C15H11Br2CuN2O [P-1, no. 2] / ML-r²SCAN+rVV10 / estimated energy band gap 1.0 eV
Tl2AgSrO6 [Fm-3m, no. 225] / ML-r2SCAN meta-GGA / estimated energy band gap 0.0 eV
Cu6AuIn [P-6m2] / ML-r2SCAN meta-GGA / estimated energy band gap 0.0 eV
Ca6InSi6Ir [P4/n, no. 85] / ML-r²SCAN+rVV10 / estimated energy band gap 0.0 eV